Task: estimate the ML-r²SCAN result for Zr4GeAu (P4/mcc).
Answer: interband ε<sub>2</sub> at 0.5 eV 83

Task: estimate the ML-r²SCAN result for La<sub>2</sub>PdAu<sub>3</sub>In<sub>4</sub> (No. 115).
Answer: interband ε<sub>2</sub> at 0.5 eV 67

Q: What does ML-r²SCAN give for Sc<sub>3</sub>SbO<sub>2</sub> (No. 139)?
A: The interband ε<sub>2</sub> at 0.5 eV is 29.0.

Task: estimate the ML-r²SCAN result for SrNi<sub>3</sub>SbP (No. 25).
Answer: interband ε<sub>2</sub> at 0.5 eV 50

Q: What does ML-r²SCAN give for ordered Zr<sub>0.5</sub>Ti<sub>0.5</sub>In (No. 123)?
A: The interband ε<sub>2</sub> at 0.5 eV is 41.5.

Task: estimate the ML-r²SCAN result for MgZnAgIn (No. 99).
Answer: interband ε<sub>2</sub> at 0.5 eV 86

Task: estimate the ML-r²SCAN result for TaCoMgAl (P2/m).
Answer: interband ε<sub>2</sub> at 0.5 eV 32.0

Q: What does ML-r²SCAN give for O<sub>2</sub>TaSi<sub>9</sub> (No. 123)?
A: The interband ε<sub>2</sub> at 0.5 eV is 14.3.

Task: estimate the ML-r²SCAN result for Sc2Nb3Al2Pt2 (C2/m).
Answer: interband ε<sub>2</sub> at 0.5 eV 71

Task: estimate the ML-r²SCAN result for Cr<sub>2</sub>Ga<sub>2</sub>Fe<sub>2</sub>Ag<sub>2</sub>Au<sub>5</sub> (No. 123).
Answer: interband ε<sub>2</sub> at 0.5 eV 87

Q: What does ML-r²SCAN give for MgTaV<sub>6</sub>Pd<sub>4</sub>Au<sub>3</sub> (No. 99)?
A: The interband ε<sub>2</sub> at 0.5 eV is 69.

Q: What does ML-r²SCAN give for NiPd<sub>3</sub>Sn<sub>2</sub> (No. 72)?
A: The interband ε<sub>2</sub> at 0.5 eV is 63.

Q: What does ML-r²SCAN give for LaYFeAg (No. 28)?
A: The interband ε<sub>2</sub> at 0.5 eV is 66.

Task: estimate the ML-r2SCAN+rVV10 result for Nb2CuSe2S2 (P4/mmm).
Answer: interband ε<sub>2</sub> at 0.5 eV 7.4

Task: estimate the ML-r²SCAN result for SrTi<sub>2</sub>HfSi (No. 129).
Answer: interband ε<sub>2</sub> at 0.5 eV 35.2

Task: estimate the ML-r²SCAN result for Zr<sub>4</sub>PdSn<sub>3</sub> (No. 6).
Answer: interband ε<sub>2</sub> at 0.5 eV 55

Task: estimate the ML-r²SCAN result for orthorhombic Ga2Mn3Y (Pmmn).
Answer: interband ε<sub>2</sub> at 0.5 eV 52

Q: What does ML-r²SCAN give for YMg<sub>2</sub>Pd<sub>2</sub> (No. 139)?
A: The interband ε<sub>2</sub> at 0.5 eV is 69.

Q: What does ML-r²SCAN give for Ti5Pd2Ir (I4/mmm)?
A: The interband ε<sub>2</sub> at 0.5 eV is 75.

Task: estimate the ML-r²SCAN result for Hf<sub>10</sub>Al<sub>3</sub>Ga<sub>4</sub>Ni<sub>6</sub>Rh<sub>2</sub> (No. 127).
Answer: interband ε<sub>2</sub> at 0.5 eV 42.0

Task: estimate the ML-r²SCAN result for ZrCu<sub>3</sub>Zn<sub>2</sub> (No. 63).
Answer: interband ε<sub>2</sub> at 0.5 eV 75

Task: estimate the ML-r²SCAN result for PAl<sub>3</sub> (No. 65).
Answer: interband ε<sub>2</sub> at 0.5 eV 60

Task: estimate the ML-r²SCAN result for CaMg<sub>2</sub>Cu<sub>5</sub> (No. 71).
Answer: interband ε<sub>2</sub> at 0.5 eV 93

Q: What does ML-r²SCAN give for Al<sub>5</sub>FeP<sub>2</sub>Au<sub>3</sub> (No. 51)?
A: The interband ε<sub>2</sub> at 0.5 eV is 42.5.

Q: What does ML-r²SCAN give for Ba<sub>2</sub>NiPt<sub>3</sub>Sn<sub>4</sub> (No. 115)?
A: The interband ε<sub>2</sub> at 0.5 eV is 60.

Q: What does ML-r²SCAN give for BaCu<sub>4</sub>Ga<sub>6</sub> (No. 187)?
A: The interband ε<sub>2</sub> at 0.5 eV is 119.

Task: estimate the ML-r2SCAN+rVV10 result for La<sub>4</sub>Au<sub>2</sub>PN<sub>2</sub> (No. 12).
Answer: interband ε<sub>2</sub> at 0.5 eV 16.8

Q: What does ML-r²SCAN give for Y<sub>6</sub>V<sub>5</sub>Cr<sub>3</sub>GaFe<sub>9</sub> (No. 6)?
A: The interband ε<sub>2</sub> at 0.5 eV is 58.

Task: estimate the ML-r²SCAN result for LaCo<sub>4</sub>B<sub>4</sub> (No. 86).
Answer: interband ε<sub>2</sub> at 0.5 eV 36.0

Task: estimate the ML-r²SCAN result for ZnNb6Mo5 (C222).
Answer: interband ε<sub>2</sub> at 0.5 eV 124

Q: What does ML-r²SCAN give for Si6AuAg (I4/mmm)?
A: The interband ε<sub>2</sub> at 0.5 eV is 23.4.

Task: estimate the ML-r²SCAN result for Pt<sub>6</sub>Sn<sub>2</sub>Al (No. 2).
Answer: interband ε<sub>2</sub> at 0.5 eV 64